Every entry in this file is a machine-learned estimate of what the listed functional would return, not a calculated or measured result. Some random noise has been added.

For Au(111) deposited over Cl at a coverage of 1/2 ML on pseudobrookite-type Ta3N5(011) (remark: not checked against measurements), the relaxed work of separation at the ML-predicted r2SCAN level of theory is 0.5 J/m².
The ML-predicted HSE06 functional places the association energy (energy released on pairing, with all species neutral) for a vacancy left by a missing Hf atom adjacent to vanadium on the Hf sublattice in hafnon, HfSiO4 at about 5.0 eV.
The ML-predicted r2SCAN functional places the bulk-to-interface segregation energy for an interface between Y3Si5 and Ge(111) containing Si at a site normally held by Ge (remark: an idealized interface) at about 0.23 eV.
Using ML-predicted HSE06, we find that the binding energy (neutral pair relative to its separate neutral parts, positive if bound) for Ge containing interstitial Li and a substitutional Na atom as nearest neighbours is 1.75 eV.
